Predictions of a model fitted to DFT for real and hypothetical materials (not first-principles results).

When orthorhombic Zn6In2GaAs3N12 (Pmn21, No. 31) is calculated with ML-r²SCAN, the static permittivity is 11.0.

We ran ML-r²SCAN on orthorhombic BaMgH4 (Cmc21, No. 36) and found that its static permittivity is 13.1.

When trigonal Li3Al5Ge8As14 (P-31c, No. 163) is calculated with ML-r2SCANh, the static permittivity is 14.1.

When triclinic CaY4O6F2 (P-1, No. 2) is calculated with ML-r²SCAN, the static permittivity is 13.2.